Estimated by a model fitted to DFT

## tetragonal WSi2(110) on a tetragonal Pr2O2Te(101) substrate
estimated r2SCAN+rVV10 results
remark: this method failed a lab check: work of separation
work of separation (WoS): 1.05 J m-2

## Fm-3m YSb(100) on P63/mmc Ti2GaC(0001)
estimated r2SCAN+rVV10 results
work of separation (WoS): 2.55 J m-2

## rhombohedral Ba2NF(01-12) on a tetragonal AlInP2(100) [zincblende (110)] substrate
estimated r2SCAN+rVV10 results
work of separation (WoS): 0.45 J m-2

## Pm-3m PrMg(100) on Fm-3m PtIn2(111)
estimated r2SCAN+rVV10 results
work of separation (WoS): 2.23 J m-2

## MoSi2-type TaNi2(001) on a tetragonal Nb5Se4(110) substrate
estimated r2SCAN+rVV10 results
work of separation (WoS): 2.2 J m-2

## ZrSi(210) (FeB structure) covered by Mo(110)
estimated r2SCAN+rVV10 results
remark: this method has passed no lab check, and failed one on pairs that react
interfacial cleavage energy: 4.3 J m-2

## β-Mn-type Mo3Al2C(110) on an orthorhombic Bi2S3(100) substrate
estimated r2SCAN+rVV10 results
remark: this method failed a lab check: work of separation
work of separation (WoS): 1.74 J m-2

## Pnnm RuP2(010) on Immm CsS(011)
estimated r2SCAN+rVV10 results
work of separation (WoS): 0.36 J m-2